# Properties predicted by machine learning for possibly hypothetical materials (not simulated directly)

When H_i in AlIn3As4 (space group P-43m, cubic) is calculated with an ML model of the study of a defect (r²SCAN+rVV10, against HSE06's band edges) (remark: further charges may be stable), the defect formation energy E_f (EF at midgap, most favorable chemical potentials) is 1.75 eV.

When Li_i in Bi2O2Te (space group I4/mmm, tetragonal) is calculated with an ML model of the study of a defect (r²SCAN, against HSE06's band edges) (remark: further charges may be stable), the defect formation energy E_f (EF at midgap, most favorable chemical potentials) is 1.37 eV.

We ran ML-r²SCAN with HSE06 band edges on Ca on Zr's site in Ca3ZrSi2O9 (space group P21/c) (in the growth that favours it most) (remark: further charges may be stable) and found that its defect formation energy E^f for a mid-gap Fermi level is 0.35 eV.

When Ca_K in BeKPO4 (space group Pna21, orthorhombic) (at the allowed chemical potentials that minimize its formation energy) is calculated with ML-r²SCAN with HSE06 band edges (remark: further charges may be stable), the defect formation energy E^f for a mid-gap Fermi level is 0.43 eV.

We ran an ML model of the study of a defect (r²SCAN+rVV10, against HSE06's band edges) on interstitial H in Er2MgS4 (space group Fd-3m) (remark: further charges may be stable) and found that its defect formation energy E_f (EF at midgap, most favorable chemical potentials) is 1.37 eV.

When interstitial O in BaSn4O9 (space group P21) (in the growth that favours it most) is calculated with ML-r²SCAN with HSE06 band edges (remark: further charges may be stable), the defect formation energy E^f for a mid-gap Fermi level is 2.58 eV.

When Vac_Ca in CaSiO3 (space group R-3, rhombohedral) (at the allowed chemical potentials that minimize its formation energy) is calculated with ML-r²SCAN with HSE06 band edges (remark: further charges may be stable), the defect formation energy E^f for a mid-gap Fermi level is -0.57 eV.

We ran ML-r²SCAN with HSE06 band edges on Ni_Ba in ZnBa3O4 (space group Pmm2, orthorhombic) (at the allowed chemical potentials that minimize its formation energy) (remark: further charges may be stable) and found that its defect formation energy E^f for a mid-gap Fermi level is 1.85 eV.

We ran an ML model of the study of a defect (r²SCAN+rVV10, against HSE06's band edges, with one trapped carrier's self-interaction removed) on N_Te in Zn3Mg2TeS4 (space group I-4m2, tetragonal) (remark: further charges may be stable) and found that its defect formation energy E_f (EF at midgap, most favorable chemical potentials) is 1.33 eV.

When Vac_S in BeMg2SeS2 (space group Cmc21, orthorhombic) (at the allowed chemical potentials that minimize its formation energy) is calculated with ML-r²SCAN with HSE06 band edges (remark: further charges may be stable), the defect formation energy E^f for a mid-gap Fermi level is 1.90 eV.

When Cr_Cd in ZnCdGe2P4 (space group I-4, tetragonal) (at the allowed chemical potentials that minimize its formation energy) is calculated with ML-r²SCAN with HSE06 band edges (remark: further charges may be stable), the defect formation energy E^f for a mid-gap Fermi level is 1.01 eV.

We ran an ML model of the study of a defect (r²SCAN, against HSE06's band edges) on interstitial Ni in Cu2InGaTe4 (space group I-4) (remark: further charges may be stable) and found that its defect formation energy E_f (EF at midgap, most favorable chemical potentials) is 1.54 eV.

We ran an ML model of the study of a defect (r²SCAN, against HSE06's band edges) on H_i in ZnCd5O6 (space group C2/m, monoclinic) (remark: further charges may be stable) and found that its defect formation energy E_f (EF at midgap, most favorable chemical potentials) is -0.45 eV.

When interstitial H in Ba2GaRuO6 (space group Fm-3m) is calculated with an ML model of the study of a defect (r²SCAN, against HSE06's band edges) (remark: further charges may be stable), the defect formation energy E_f (EF at midgap, most favorable chemical potentials) is 0.53 eV.

When As on S's site in NaGaGeS4 (space group I-4) (in the growth that favours it most) is calculated with ML-r²SCAN+rVV10 with HSE06 band edges (remark: further charges may be stable), the defect formation energy E^f for a mid-gap Fermi level is 1.43 eV.

We ran ML-r²SCAN with HSE06 band edges on N on O's site in KLi4NbO5 (space group P-1) (in the growth that favours it most) (remark: further charges may be stable) and found that its defect formation energy E^f for a mid-gap Fermi level is 1.33 eV.

We ran ML-r²SCAN with HSE06 band edges on C_O in MoGaO4F (space group C2/m, monoclinic) (at the allowed chemical potentials that minimize its formation energy) (remark: further charges may be stable) and found that its defect formation energy E^f for a mid-gap Fermi level is 4.75 eV.

When Vac_Cu in Sn5Cu10Cd5Se8S12 (space group Pmn21, orthorhombic) (at the allowed chemical potentials that minimize its formation energy) is calculated with ML-r²SCAN with HSE06 band edges (remark: further charges may be stable), the defect formation energy E^f for a mid-gap Fermi level is 0.38 eV.

When Vac_Br in Nb3SBr7 (space group P3m1, trigonal) (at the allowed chemical potentials that minimize its formation energy) is calculated with ML-r²SCAN+rVV10 with HSE06 band edges (remark: further charges may be stable), the defect formation energy E^f for a mid-gap Fermi level is 1.33 eV.

When Ni_Al in alumotantite (TaAlO4) is calculated with an ML model of the study of a defect (r²SCAN, against HSE06's band edges) (remark: further charges may be stable), the defect formation energy E_f (EF at midgap, most favorable chemical potentials) is 0.34 eV.

We ran ML-r²SCAN with HSE06 band edges on H_i in Ag3PSe4 (space group Pmn21, orthorhombic) (at the allowed chemical potentials that minimize its formation energy) (remark: further charges may be stable) and found that its defect formation energy E^f for a mid-gap Fermi level is 1.47 eV.

We ran ML-r²SCAN with HSE06 band edges on F on O's site in Ba3GeO5 (space group P212121) (in the growth that favours it most) (remark: further charges may be stable) and found that its defect formation energy E^f for a mid-gap Fermi level is 0.00 eV.

When Cu_i in anti-La2O3-type Mg3Sb2 (at the allowed chemical potentials that minimize its formation energy) is calculated with ML-r²SCAN+rVV10 with HSE06 band edges (remark: further charges may be stable), the defect formation energy E^f for a mid-gap Fermi level is 0.84 eV.

When Sm_Zn in Zn3MgS4 (space group P-43m, cubic) (at the allowed chemical potentials that minimize its formation energy) is calculated with ML-r²SCAN with HSE06 band edges (remark: further charges may be stable), the defect formation energy E^f for a mid-gap Fermi level is 1.14 eV.